Machine-learning estimates, not calculations

quartz-type GeO2, In_Ge-Mg_Ge complex
functional: surrogate HSE06
binding energy evaluated at mid-gap: 0.65 eV

wurtzite GaN, P_N-Ni_i pair
functional: ML-predicted HSE06
stabilization energy of the pair in P_N(0) + Ni_i(0) → P_N–Ni_i(0): 0.26 eV

4H-SiC, nearest-neighbor pair of a N_i interstitial and F in place of one Si atom
functional: surrogate HSE06
stabilization energy of the pair in F_Si(+1) + N_i(0) → F_Si–N_i(+1): 3.32 eV

α-quartz SiO2, Re_Si substitutional defect and C at a site normally held by O side by side
functional: ML-predicted HSE06
binding energy (positive if they attract) (between neutral defects): 3.24 eV

β-Ga2O3, Al atom occupying a Ga site next to substitutional As on the Ga sublattice
functional: ML-predicted HSE06
binding energy of the pair in charge state +2: 0.01 eV

monoclinic ZrO2, Si occupying one Zr site as a nearest neighbour of the Ge-on-Zr substitution
functional: ML-predicted HSE06
pair binding energy (Ge_Zr(0) + Si_Zr(0) → Ge_Zr–Si_Zr(0)): 0.61 eV

CuAu-I ordered InGaAs2 [P-4m2], Ga monovacancy adjacent to one Al atom in place of a host Ga atom, an ordered alloy
functional: estimated HSE06
neutral complex dissociation energy: 0.05 eV

rutile SnO2 [P42/mnm], Be at an interstitial site in the first coordination shell of the Cr_i defect
functional: ML-HSE06
binding energy (positive if they attract) (Fermi level at the valence band's top): -1.62 eV

InGaZnO4 [P2/m], nearest-neighbor pair of a H interstitial and substitutional Sc on the In sublattice, an ordered alloy
functional: ML-predicted HSE06
defect-pair binding energy for Sc_In(0) + H_i(+1) → Sc_In–H_i(+1): 0.19 eV

wurtzite BeO, nearest-neighbor pair of N substituting for O and La substituting for Be
functional: surrogate HSE06
fixed-charge binding energy for La_Be(+1) + N_O(0) → La_Be–N_O(+1): 0.75 eV

diamond (C), Te substituting for C adjacent to one F atom in an interstitial position
functional: surrogate HSE06
charge-neutral pair binding energy: 5.06 eV

InP, interstitial vanadium neighboring O on the P site
functional: ML-predicted HSE06
association energy (neutral pair from neutral constituents, positive if bound): 1.04 eV

rock-salt MgO, B on Mg's site next to O on Mg's site
functional: surrogate HSE06
energy lowering upon pairing, B_Mg(+1) + O_Mg(+1) → B_Mg–O_Mg(+2): 1.15 eV

wurtzite AlN, nearest-neighbour configuration of Sr on the Al sublattice and one W atom in place of a host Al atom
functional: surrogate HSE06
charge-conserving binding energy for Sr_Al(-1) + W_Al(0) → Sr_Al–W_Al(-1): 0.3 eV

beta-Si3N4, Ca on Si's site next to Zr on Si's site
functional: ML-predicted HSE06
binding energy when E_F lies at the conduction band's bottom: -1.79 eV

diamond-cubic Ge [Fd-3m], nearest-neighbor pair of tellurium in place of one germanium atom and an In_Ge substitution
functional: ML-estimated HSE06
charge-neutral pair binding energy: 1.63 eV